{"formula": "TlCrP₂Se₇", "sg": "Pbca, No. 61", "xc": "ML-r2SCAN+rVV10", "hole eff. mass [m_0]": 2.87}
{"formula": "film of TmTl (110) on Li₂CeN₂ (0001)", "xc": "ML-r2SCAN+rVV10", "remark": "this method failed a lab check", "work of separation [J/m^2]": 1.23}